# Estimates from a network trained on simulations for materials that may not exist

TiAl(101) on YAlO3(100) (orthorhombic perovskite structure); ML-r2SCAN+rVV10 with HSE06 band edges; φBn 2.7 eV